Q: What does ML-r2SCAN give for the (10-14) surface of Sr3Mo2O9 (R-3c)?
A: The valence band maximum below the vacuum level is 6.63 eV.

Task: estimate the ML-r2SCAN result for EuCo2Al9 (P6/mmm).
Answer: shear elastic modulus 66 GPa

Task: estimate the ML-HSE06 result for Ba2YbSbO6 (Fm-3m).
Answer: estimated band gap 4.57 eV

Q: What does ML-r2SCAN give for an Al3Re gate electrode on a-ZrO2 (remark: a learned potential made the glass; this method failed a lab check)?
A: The effective work function (EWF) is 3.66 eV.

Q: What does ML-r²SCAN+U give for Ba2NiO3 (C2/c) (remark: without LO-TO splitting)?
A: The ω_max(Γ) is 637 cm^-1.

Task: estimate the ML-r²SCAN+rVV10 result for ordered Hg0.75Cd0.25S (Pmn21).
Answer: shear elastic modulus 13.3 GPa

Task: estimate the ML-r²SCAN+rVV10 result for tetragonal ZnGa2Se4 (001)/cubic GaP (100) (remark: this method failed a lab check).
Answer: ideal work of separation (W_sep) 1.74 J/m2

Task: estimate the ML-r²SCAN+rVV10 result for body-centered cubic V (100)/cubic RuS2 (100) (remark: this method failed a lab check).
Answer: ideal work of separation (W_sep) 3.96 J/m2

Q: What does ML-HSE06 give for ErPaO4 (P4/mmm)?
A: The electronic contribution to the dielectric constant is 4.67.

Q: What does ML-r²SCAN+rVV10 give for the Zr (10-10)/1L-MoSe2 junction?
A: The work per unit area to rigidly separate the interface is 2.26 J/m2.

Task: estimate the ML-r²SCAN+rVV10 result for the (10-1) surface of SnCl2·2H2O (P21/c).
Answer: valence band maximum below the vacuum level 6.53 eV

Task: estimate the ML-r²SCAN+rVV10 with HSE06 band edges result for the NiAl (110)/LiCl (001) interface.
Answer: ΦBn 4.51 eV